Compound & Space group & System & Functional & Directionally averaged lattice thermal conductivity κ$_l$ at 300 K for a monoisotopic composition (Peierls–Boltzmann equation, r2SCAN) [W m-1 K-1] \\
\hline
CsK2RbEuMgH8 & Cmcm & temperature: 300 & ML-r2SCAN meta-GGA & 1.79 \\
LaAg$_2$BO$_4$ & P$\bar{1}$, triclinic & temperature: 300 & ML-r2SCAN meta-GGA & 1.32 \\